Estimated by a model fitted to DFT

surrogate r2SCAN+rVV10 gives Immm Nb3B4(001) on P-4m2 AlInAs2(112) [zincblende (110)] (remark: this method failed a lab check: work of separation) a work of separation (WoS) of 2.61 J m⁻².
surrogate r2SCAN+rVV10 gives VFeSb(110) with a NaCl(100) overlayer a work of separation (WoS) of 0.42 J m⁻².
surrogate r2SCAN+rVV10 predicts that P3121 GaPO4(0001) on R-3 ZnSnF6(01-12) has a work of separation (WoS) of 0.85 J m⁻².
surrogate r2SCAN+rVV10 predicts that CaZn2As2(0001) with a MnAl(001) overlayer (remark: this method failed a lab check: work of separation) has a work of separation (WoS) of 1.98 J m⁻².
surrogate r2SCAN+rVV10 gives ZnTe(110) with a Co2Si(001) overlayer (remark: this method failed a lab check: work of separation) a work of separation (WoS) of 1.67 J m⁻².
surrogate r2SCAN+rVV10 gives PrB6(111) with a Ti3AlC(111) overlayer a work of separation (WoS) of 3.92 J m⁻².
surrogate r2SCAN+rVV10 predicts that Cs2HgO2(101) with a ScGe2(021) overlayer (remark: this method failed a lab check: work of separation) has a work of separation (WoS) of 0.39 J m⁻².
surrogate r2SCAN+rVV10 predicts that RbYS2(10-14) with a ScGe(010) overlayer (remark: this method failed a lab check: work of separation) has a work of separation (WoS) of 0.94 J m⁻².
surrogate r2SCAN+rVV10 gives R-3m CaCN2(01-12) on Pnnm RuSb2(110) a work of separation (WoS) of 0.45 J m⁻².
surrogate r2SCAN+rVV10 gives PtIn2(110) with an Y2C(0001) overlayer a work of separation (WoS) of 2.52 J m⁻².
surrogate r2SCAN+rVV10 gives As2Se3(010) with a TaB2(10-11) overlayer (remark: this method failed a lab check: work of separation) a work of separation (WoS) of 0.5 J m⁻².
surrogate r2SCAN+rVV10 gives Ba2PbO4(001) with a Tc(10-11) overlayer (remark: this method failed a lab check: work of separation) a work of separation (WoS) of 2.46 J m⁻².
surrogate r2SCAN+rVV10 gives BaCu4S3(010) with an AgGaS2(110) overlayer a work of separation (WoS) of 0.5 J m⁻².
surrogate r2SCAN+rVV10 gives Ga2Te5(121) with a CrB(010) overlayer (remark: this method failed a lab check: work of separation) a work of separation (WoS) of 2.76 J m⁻².
surrogate r2SCAN+rVV10 gives TmMg(110) with a Gd2BiO2(101) overlayer a work of separation (WoS) of 1.93 J m⁻².
surrogate r2SCAN+rVV10 predicts that KZnF3(110) with a NbO(100) overlayer (remark: this method failed a lab check: work of separation) has a work of separation (WoS) of 1.38 J m⁻².